A fitted model's guesses for known or invented materials.

Task: estimate the ML-DFT (r2SCAN) result for CsCaAs (P4/nmm).
Answer: Young's modulus 27.4 GPa

Task: estimate the ML-DFT (r2SCAN) result for CdGa (P63/mmc).
Answer: Young's modulus 38.2 GPa

Q: What does ML-DFT (r2SCAN) give for Nd3ReS6O25 (#63)?
A: The Young's modulus is 62 GPa.

Q: What does ML-r2SCAN+rVV10 give for YTeS (P21/c)?
A: The Young's modulus is 86 GPa.